Compound & Space group & System & Functional & Remark & Transition level above valence band (+1/0) [eV] \\
\hline
InN$_{8}$Sc$_{7}$ & No. 8 & antisite nitrogen on the scandium sublattice & ML-HSE06 & further charges may be stable & 0.79 \\
B4N & R-3m & B vacancy & ML-HSE06 & further charges may be stable & 0.44 \\
strontia & No. 225 & carbon atom occupying an oxygen lattice site & ML-DD-RSH-CAM & further charges may be stable & 3.28 \\
PbAl2Sb2O7 & R32 & interstitial Sb & ML-HSE06 & further charges may be stable & 2.53 \\
Ag2P3 & C2/m & interstitial H & ML-r2SCAN with HSE06 band edges & further charges may be stable & 0.94 \\
cadmium germanium nitride & No. 122 & hydrogen interstitial & ML-DD-RSH-CAM & further charges may be stable & 2.26 \\
Li6NBr3 & Ibca & interstitial Br & ML-HSE06 & further charges may be stable & 1.10 \\
zinc(II) selenide & No. 216 & silicon atom occupying a selenium lattice site & ML-HSE06 & further charges may be stable & 0.62 \\
Hf$_{3}$Lu$_{4}$O$_{12}$ & No. 2 & tantalum atom occupying a hafnium lattice site & ML-DD-RSH-CAM & further charges may be stable & 5.64 \\
InLa$_{3}$O$_{6}$ & No. 14 & hafnium atom occupying an indium lattice site & ML-r2SCAN with HSE06 band edges & further charges may be stable & 4.82 \\
SrNiO2 & Cmcm & interstitial Ni & ML-r2SCAN with HSE06 band edges & further charges may be stable & 1.62 \\
NO$_{4}$ScZr$_{2}$ & No. 63 & oxygen vacancy & ML-r2SCAN with HSE06 band edges & further charges may be stable & 3.21 \\
Li3Mg3AlP4 & F-43m & Mg on Al's site & ML-r2SCAN+rVV10 with HSE06 band edges & further charges may be stable & 0.10 \\
BiAlAs2 & P-4m2 & Si on Al's site & ML-r2SCAN with HSE06 band edges & further charges may be stable & 0.66 \\
cubic indium(III) nitride & - & hydrogen interstitial & ML-HSE06 & further charges may be stable & 0.48 \\
CuLa$_{3}$Se$_{7}$Si & No. 173 & vanadium atom occupying a copper lattice site & ML-r2SCAN+rVV10 with HSE06 band edges & further charges may be stable & 1.82 \\
Ga$_{2}$GeMgN$_{4}$ & No. 121 & antisite gallium on the magnesium sublattice & ML-r2SCAN with HSE06 band edges & further charges may be stable & 3.45 \\
Cu$_{3}$NbS$_{2}$Se$_{2}$ & No. 35 & fluorine atom occupying a sulfur lattice site & ML-r2SCAN with HSE06 band edges & further charges may be stable & 1.50 \\
AgCu$_{2}$S$_{4}$Sb & No. 121 & calcium atom occupying a silver lattice site & ML-r2SCAN with HSE06 band edges & further charges may be stable & 0.74 \\
Li$_{3}$S$_{4}$Ta & No. 215 & sulfur vacancy & ML-r2SCAN with HSE06 band edges & further charges may be stable & 1.68 \\
TbErAg$_2$Se$_4$ & Cmm2 & Sr$_\text{Ag}$ defect & ML-HSE06 & further charges may be stable; 4f levels left out & 1.82 \\
PbUO4 & Pbcm & interstitial H & ML-DD-RSH-CAM & further charges may be stable & 1.59 \\
Y3Au3Sb4 & I-43d & Ta on Sb's site & ML-HSE06 & further charges may be stable & 0.41 \\
C$_{16}$H$_{16}$O$_{5}$S & No. 2 & gallium atom occupying an oxygen lattice site & ML-HSE06 & further charges may be stable & 1.31 \\
InGaN2 & Pna21 & N on Ga's site & ML-r2SCAN with HSE06 band edges & further charges may be stable & 1.56 \\
Ba$_{2}$O$_{4}$Zr & No. 55 & oxygen vacancy & ML-r2SCAN with HSE06 band edges & further charges may be stable & 3.97 \\
MgN$_{2}$Sr$_{2}$ & No. 139 & nitrogen self-interstitial & ML-HSE06 & further charges may be stable & 0.85 \\
Cd$_{6}$Mo$_{3}$O$_{20}$Te$_{4}$ & No. 15 & molybdenum self-interstitial & ML-HSE06 & further charges may be stable & 2.40 \\
Ag$_{2}$BeS$_{4}$Sn & No. 82 & tin vacancy & ML-r2SCAN with HSE06 band edges & further charges may be stable & 0.89 \\
Al$_{2}$GeSe & No. 122 & indium atom occupying an aluminum lattice site & ML-r2SCAN with HSE06 band edges & further charges may be stable & 0.23 \\
In2Ti2O7 & C2/m & C on O's site & ML-HSE06 & further charges may be stable & 3.21 \\
Cu$_{2}$Se$_{3}$Ti & No. 12 & copper self-interstitial & ML-HSE06 & further charges may be stable & 0.67 \\